In0.125Ga0.875As0.1875Sb0.8125/MgSe on GaSb(001); ML-HSE06 + spin-orbit coupling (remark: this method failed a lab check); ΔEc (second layer relative to the first layer): 0.6 eV
Ge2 Hf1 Nb3(131) (No. 42); ML-r2SCAN; surface energy: 2.2 J/m²